Approximate values from a learned model for known or invented materials:

Task: estimate the ML-r2SCAN result for As in the Pt matrix (T = 800 K).
Answer: ΔG$_{seg}$ at grain boundaries -0.7 eV

Q: What does ML-r2SCAN with HSE06 band edges give for a Dy dopant on a Ru site in rhombohedral zirconium ruthenium oxide (Zr$_4$Ru$_2$O$_{11}$) (space group #166) (remark: further charges may be stable; 4f levels left out)?
A: The transition level ε(−1/0) measured from the VBM is 1.4 eV.

Task: estimate the ML-r2SCAN result for a dilute Hf solute in W (space group Im-3m).
Answer: solution energy E$_{sol}$ (elemental solute reference) -0.2 eV

Task: estimate the ML model of a dielectric-dependent hybrid with spin–orbit coupling result for the SrSn$_x$Ti$_{1-x}$O$_3$ (x = 0.75)–PbZrO$_3$ heterointerface on a (001) LaLuO$_3$ substrate (remark: this method failed a lab check).
Answer: CBM of PbZrO$_3$ relative to SrSn$_{0.75}$Ti$_{0.25}$O$_3$ -0.1 eV

Task: estimate the ML-RPBE result for the (001) face of tetragonal Rb$_2$NbBi intermetallic (space group #123).
Answer: DFT-RPBE adsorption energy E$_{ads}$ of C 4.0 eV

Q: What does ML-r2SCAN+rVV10 with HSE06 band edges give for cubic LiI(100) on tetragonal AgAlSe$_2$(101)?
A: The VBM of LiI relative to AgAlSe$_2$ is -0.7 eV.

Task: estimate the ML-r2SCAN result for the (122) surface of FeZr2Ni (space group Pnma).
Answer: E$_{surf}$ 1.9 J m-2

Task: estimate the ML-r2SCAN result for monoclinic silver copper gallium fluoride (Ag$_2$CuGaF$_6$) (space group #14).
Answer: predicted energy band gap 0.2 eV

Task: estimate the ML-r2SCAN result for the (011) face of orthorhombic yttrium vanadium silicide (Y$_2$VSi$_2$) (space group #71).
Answer: vacuum work function 3.1 eV

Q: What does ML-r2SCAN give for tetragonal RhIn$_2$Ga intermetallic (space group #136)?
A: The shear modulus is 38 GPa.

Q: What does ML-r2SCAN give for orthorhombic ScHf$_2$Bi intermetallic (space group #63)?
A: The predicted energy band gap is 0.0 eV.

Q: What does ML-r2SCAN give for orthorhombic Be$_{21}$S$_6$Te$_7$Tm$_8$ (space group #65) (remark: 4f levels left out)?
A: The predicted energy band gap is 0.0 eV.